Properties predicted by machine learning for known or invented materials (not first-principles results)

[ML-DFT-r2SCAN] amorphous Co25Zr27B24Fe24 (remark: a learned potential made the glass; the modulus is about 15% above a fully relaxed glass's): E = 145 GPa
[ML-r2SCAN+rVV10] a-S41Ge32Te27 (remark: a learned potential made the glass): E = 19.5 GPa
[ML-r2SCAN+rVV10] amorphous Lu70Hf30 oxide (remark: a learned potential made the glass): E = 129 GPa
[ML-DFT-r2SCAN] Co47Nb23Ni15Si15 metallic glass (remark: a learned potential made the glass; the modulus is about 15% above a fully relaxed glass's): E = 167 GPa
[ML-r2SCAN+rVV10] amorphous Si51Sr37B12 oxynitride with 54% N (remark: a learned potential made the glass): E = 86 GPa
[ML-r2SCAN+rVV10] amorphous Y2O3-doped Ta2O5 (8 mol% Y2O3) (remark: a learned potential made the glass): E = 92 GPa
[ML-r2SCAN+rVV10] a-Bi2O3-WO3-B2O3 (30.5 mol% WO3 and 4.2 mol% B2O3, balance Bi2O3) (remark: a learned potential made the glass): E = 42.1 GPa
[ML-r2SCAN+rVV10] a-Ta2O5-La2O3-Nb2O5 (33 mol% La2O3 and 13 mol% Nb2O5, balance Ta2O5) (remark: a learned potential made the glass): E = 83 GPa
[ML-r2SCAN+rVV10] a-Ge54Te33Sn9Se4 (remark: a learned potential made the glass): E = 40.2 GPa
[ML-r2SCAN+rVV10] a-Te59Se25Ge9As7 (remark: a learned potential made the glass): E = 17.6 GPa
[ML-DFT-r2SCAN] Mo83Al17 metallic glass (remark: a learned potential made the glass; the modulus is about 15% above a fully relaxed glass's): E = 172 GPa
[ML-r2SCAN+rVV10] a-HfO2-Al2O3-Sc2O3-La2O3 (14.3 mol% Al2O3, 12.9 mol% Sc2O3 and 8.8 mol% La2O3, balance HfO2) (remark: a learned potential made the glass): E = 132 GPa
[ML-r2SCAN+rVV10] a-HfO2-ZrO2-Y2O3 (36.7 mol% ZrO2 and 2 mol% Y2O3, balance HfO2) (remark: a learned potential made the glass): E = 145 GPa
[ML-r2SCAN+rVV10] a-Sb39S32Ga29 (remark: a learned potential made the glass): E = 41.4 GPa
[ML-r2SCAN+rVV10] a-P59H25B9N7 (ρ = 2.600 g/cm³) (remark: a learned potential made the glass): E = 128 GPa
[ML-r2SCAN+rVV10] amorphous Al70Ca18Si12 oxide (remark: a learned potential made the glass): E = 113 GPa
[ML-r2SCAN+rVV10] a-Si0.38Te0.34Ti0.28O2 (remark: a learned potential made the glass): E = 60 GPa
[ML-r2SCAN+rVV10] amorphous Al76Sr24 oxide (remark: a learned potential made the glass): E = 101 GPa
[ML-DFT-r2SCAN] a-N57Zr43 (remark: a learned potential made the glass; the modulus is about 15% above a fully relaxed glass's): E = 164 GPa
[ML-r2SCAN+rVV10] amorphous Ge21Se52Te23S4 (remark: a learned potential made the glass): E = 15.2 GPa
[ML-r2SCAN+rVV10] amorphous Ge38Ga9Se36Si17 (remark: a learned potential made the glass): E = 49.3 GPa
[ML-r2SCAN+rVV10] amorphous Zn75Ti11Zr9Hf5 oxide (remark: a learned potential made the glass): E = 102 GPa
[ML-r2SCAN+rVV10] amorphous C55Sn18Zn14Ca13 oxide (remark: a learned potential made the glass): E = 64 GPa
[ML-r2SCAN+rVV10] amorphous Si68Au23Zr9 oxynitride with 63% N (remark: a learned potential made the glass): E = 149 GPa